Predictions of a model fitted to DFT for real and hypothetical materials

ML-r²SCAN+U gives FeReO4Cl [C2/m] a me* (DOS) of 6.1 mₑ.

ML-r²SCAN+rVV10 gives LiSrBP2 [P1] a me* (DOS) of 1.34 mₑ.

ML-DFT (r2SCAN) gives As₂O₆Rb₂Sn [P3̄m1, no. 164] a me* (DOS) of 0.66 mₑ.

ML-DFT (r2SCAN) gives H₆In₂O₇Rb₂ [Aea2, no. 41] a me* (DOS) of 0.41 mₑ.

ML-r²SCAN+rVV10 predicts that In₁₀H₁₇C₇Cl₅O₈ [P2₁/m, no. 11] has a me* (DOS) of 0.72 mₑ.

ML-r²SCAN+rVV10 predicts that AlBa₂SmTe₅ [Cmc2₁, no. 36] has a me* (DOS) of 0.46 mₑ.

ML-DFT (r2SCAN) gives YSiBO5 [P31] a me* (DOS) of 4.6 mₑ.

ML-DFT (r2SCAN) gives Cl₂F₄K₂Se [I4/mmm, no. 139] a me* (DOS) of 2.54 mₑ.

ML-r²SCAN+rVV10 predicts that InRb₃S₃ [C2/m, no. 12] has a me* (DOS) of 0.36 mₑ.

ML-DFT (r2SCAN) predicts that Ca₂CsN₄Tc [P2₁/m, no. 11] has a me* (DOS) of 1.54 mₑ.

ML-DFT (r2SCAN) gives As₁₀Cr₃O₂₄Sc₃ [C2, no. 5] a me* (DOS) of 5.2 mₑ.

ML-DFT (r2SCAN) predicts that BO₃Sc [C2/m, no. 12] has a me* (DOS) of 3.2 mₑ.

ML-r²SCAN+U gives Sr11LaFe6W6O36 [P1] a me* (DOS) of 3.2 mₑ.

ML-r²SCAN+rVV10 predicts that C₁₀H₈I₂OSe₂ [P1̄, no. 2] has a me* (DOS) of 4.4 mₑ.

ML-r²SCAN+rVV10 gives K2RuCl6 [C2/m] a me* (DOS) of 10.3 mₑ.

ML-DFT (r2SCAN) predicts that CaNa₂O₄Pu [P2/m, no. 10] has a me* (DOS) of 9.3 mₑ.

ML-r²SCAN+U+rVV10 predicts that Br₄Cl₄In₂Mg [C2/m, no. 12] has a me* (DOS) of 0.47 mₑ.

ML-DFT (r2SCAN) predicts that CsFeO₅W [C2/c, no. 15] has a me* (DOS) of 3.1 mₑ.

ML-r²SCAN+U predicts that YSAsO6 [P-31c] has a me* (DOS) of 1.74 mₑ.

ML-DFT (r2SCAN) gives F₆FeK [I4̄m2, no. 119] a me* (DOS) of 11.6 mₑ.

ML-DFT (r2SCAN) gives CaO₅Sn₂ [Pbcn, no. 60] a me* (DOS) of 0.30 mₑ.

ML-DFT (r2SCAN) gives SAsSe [Pca21] a me* (DOS) of 1.80 mₑ.

ML-r²SCAN+rVV10 gives Rb4HgSb2 [R-3m] a me* (DOS) of 0.250 mₑ.

ML-r²SCAN+U predicts that NbGeZrO6 [P42nm] has a me* (DOS) of 6.3 mₑ.

ML-r²SCAN+U gives Fr3Mn2Br7 [I4/mmm] a me* (DOS) of 0.34 mₑ.

ML-r²SCAN+rVV10 gives Cl₈Rb₂Sn [C2/m, no. 12] a me* (DOS) of 3.3 mₑ.

ML-r²SCAN+rVV10 predicts that UMnAl2Tl2Br12 [C2/m] has a me* (DOS) of 6.5 mₑ.

ML-r²SCAN+rVV10 gives BrClGa [C2/m, no. 12] a me* (DOS) of 1.16 mₑ.

ML-r²SCAN+rVV10 predicts that PbCPH6Br3 [Pm] has a me* (DOS) of 0.59 mₑ.

ML-r²SCAN+U gives Ca₃O₄ [Fd3̄m, no. 227] a me* (DOS) of 2.06 mₑ.

ML-r²SCAN+rVV10 predicts that B₇Bi₃S₁₃Se₂ [Cc, no. 9] has a me* (DOS) of 1.28 mₑ.

ML-DFT (r2SCAN) predicts that SiCH₂ [P3m1, no. 156] has a me* (DOS) of 1.22 mₑ.